Learned estimates of DFT results for known or invented materials (not calculations).

ML-r2SCAN+rVV10 run on Sr6GaCoAs3P3 in R-3, no. 148, at 300 K finished: isotopically pure lattice thermal conductivity = 2.06 W/(m K)
ML-r2SCAN run on InCl3 in Cmcm, no. 63 finished: electronic permittivity by r2SCAN = 3.27
ML-HSE06 + SOC run on interface of Ge with AlP on a (001) GaAs substrate (remark: this method failed a lab check) finished: electron barrier from the first layer into the second = -0.44 eV
ML-r2SCAN+rVV10 with HSE06 band edges run on cubic ZnAl2O4(110) on top of monoclinic TlAsS2(001) finished: valence offset (film less substrate) = -2.25 eV
ML-r2SCAN+rVV10 run on (0 1 0) Sr2Ga surface in Pnma, no. 62 finished: work function = 2.77 eV
ML-r2SCAN run on UPtGa5 in P4/mmm, (212) surface finished: surface energy = 1.29 J/m²
ML-r2SCAN run on InGa2S4 in P1, no. 1 finished: electronic permittivity by r2SCAN = 5.87
ML-r2SCAN+rVV10 run on ZnBiAs in Aem2, no. 39 finished: predicted band gap = 0.00 eV
ML-r2SCAN+rVV10 run on Be(0001) in contact with WSi2(101) (remark: this method failed a lab check) finished: work of separation = 2.84 J/m²
ML-r2SCAN+rVV10 run on CdGeTe2 in I-42d, (110) surface finished: surface energy = 0.32 J/m²
ML-r2SCAN run on amorphous Al2O3-La2O3-Y2O3 (molar ratio 75:14:11) (remark: a learned potential made the glass) finished: static dielectric constant = 12.0
ML-r2SCAN+rVV10 run on amorphous Au53Hf35Al12 oxide (remark: a learned potential made the glass) finished: formation energy = -2.31 eV/atom
ML-r2SCAN run on interface between CaAl2 and CdZnTe2(001) finished: interface energy = -0.51 J/m²
ML-HSE06 on a learned potential's paths run on Mg2Co(PO4)2 in P21/c, no. 14, vacancy-mediated Mg self-diffusion, ion charge: 2, path: the easiest finished: migration barrier = 1.64 eV
ML-DD-RSH-CAM run on BaSr4Au2O8 in I4/mmm, no. 139, N-on-O substitution (NO) (remark: further charges may be stable) finished: transition level above valence band (0/-1) = 3.28 eV
ML-r2SCAN+rVV10 with HSE06 band edges run on W(110) in contact with SnO(001) finished: electron barrier = -0.08 eV
ML-r2SCAN+rVV10 run on Mo(110) in contact with ZnTiO3(0001) (remark: this method failed a lab check) finished: work of separation = 1.57 J/m²
ML-r2SCAN run on BaH2 in Pbcm, no. 57, at 300 K finished: isotopically pure lattice thermal conductivity = 5.6 W/(m K)
ML-r2SCAN+rVV10 with HSE06 band edges run on cubic BaF2(110) on top of cubic AlSb(100) finished: valence offset (film less substrate) = -5.96 eV
ML-HSE06 run on Ca2OF2 in C2/m, no. 12 finished: electronic permittivity = 2.42
ML-HSE06 run on GdGaO3 in C2/c, no. 15 finished: electronic permittivity = 3.55
ML-r2SCAN run on amorphous Si0.64Ba0.21Zr0.15O0.57N0.82 (remark: a learned potential made the glass) finished: static dielectric constant = 12.0
ML-HSE06 run on BiB2O4F in P32, no. 145, S-on-F substitution (SF) (remark: further charges may be stable) finished: transition level above valence band (+1/0) = 1.96 eV
ML-r2SCAN run on crystalline Hf3MoC4/HfSiO4 interface, with 2 interfacial O atoms per nm² (remark: a learned potential made the glass; this method failed a lab check) finished: effective work function = 5.11 eV
an ML model of a dielectric-dependent hybrid + SOC run on β-In0.25Ga1.75O3/β-Sc2O3 on β-Ga2O3(010) (remark: this method failed a lab check) finished: electron barrier from the first layer into the second = 1.66 eV
ML-r2SCAN+rVV10 run on (0 1 0) Na2Ga2GeS6 surface in Cc, no. 9 finished: surface energy = 0.52 J/m²
ML-r2SCAN+rVV10 run on Nb2SeS2 in P-3m1, no. 164 finished: formation energy = -1.14 eV per atom
ML-r2SCAN with hybrid band edges run on La0.7Er0.3O1.5/4H-SiC (remark: a learned potential made the glass; this method failed a lab check; 4f levels left out) finished: electron barrier = 0.01 eV
ML-r2SCAN+rVV10 run on amorphous Ta61Bi26Ti13 oxide (remark: a learned potential made the glass) finished: Young's modulus = 81 GPa
ML-r2SCAN run on CdHAsTeO6 in P21, no. 4 finished: hole mass = 3.6 m_e
ML-r2SCAN run on Mg3S4 in P-3m1 finished: mean linear thermal expansion at 300 K = 16.9 ppm/K
ML-r2SCAN+rVV10 run on cubic Li(100)/tetragonal LaSF(001) interface, lattice match 2 (remark: this method failed a lab check) finished: work of separation = 0.96 J/m²